| Compound | Space group | System | Method | Remark | Result |
|---|---|---|---|---|---|
| BS2 | P21/c | As on S's site | ML-HSE06 | further charges may be stable | (0/1-) thermodynamic transition level above the valence band edge 2.22 eV |
| NiHf2O5 | P4/m, No. 83 | - | ML-r2SCAN+U and HSE06 | - | ε_∞ 4.00 |